Properties predicted by machine learning for real and hypothetical materials (not simulated directly).

- a-SiO₂/a-HfO₂ heterostructure with a ternary oxide interlayer of 75 cation% In and 25 cation% Sc: ML-r2SCAN (remark: a learned potential made the glass; this method failed a lab check; the HfO2 is largely crystalline) threshold voltage shift -0.135 V
- amorphous Ge₃₁Sb₁₇Se₃₃Si₆Te₁₃: an ML model of a learned potential density (d) 4.85 g/cm3